Estimated by a model fitted to DFT

Formula & Theory & Remark & Ideal work of separation [J m⁻²] \\
\hline
film of cubic LiTl(110) on orthorhombic W2C(111) & ML-estimated r2SCAN+rVV10 & - & 2.44 \\
film of tetragonal Hf3Te2(001) on trigonal Mg4Nb2O9(0001) & ML-estimated r2SCAN+rVV10 & this method failed a lab check: work of separation & 0.39 \\
film of cubic KBr(110) on orthorhombic ZrGeTe4(010) & ML-estimated r2SCAN+rVV10 & - & 0.19 \\
film of tetragonal ZrO2(001) on orthorhombic LiC(011) & ML-estimated r2SCAN+rVV10 & - & 0.84 \\
film of cubic TlCl(110) on cubic La2Hf2O7(110) & ML-estimated r2SCAN+rVV10 & - & 0.64 \\
R-3m RbSmO2(0001) on R-3c Al2O3(0001) & ML-estimated r2SCAN+rVV10 & - & 0.8 \\
film of cubic C(110) on cubic ZnSe2(110) & ML-estimated r2SCAN+rVV10 & - & 1.54 \\
Cmcm ScSi(111) on P6/mmm TaB2(10-11) & ML-estimated r2SCAN+rVV10 & - & 2.69 \\
film of rhombohedral PrAlO3(01-12) on cubic Ca2Ta2O7(100) & ML-estimated r2SCAN+rVV10 & - & 2.19 \\
film of tetragonal Ba2Nb5O9(001) on orthorhombic TiB(001) & ML-estimated r2SCAN+rVV10 & - & 3.46 \\
film of hexagonal ThNi2(10-11) on cubic LiBr(100) & ML-estimated r2SCAN+rVV10 & this method failed a lab check: work of separation & 0.56 \\
film of tetragonal PaAs2(001) on rhombohedral NaHoS2(10-14) & ML-estimated r2SCAN+rVV10 & this method failed a lab check: work of separation & 1.06 \\